Output of a DFT surrogate for real and hypothetical materials

pseudolyonsite (Cu3V2O8) | ML-r²SCAN | ε_∞: 5.42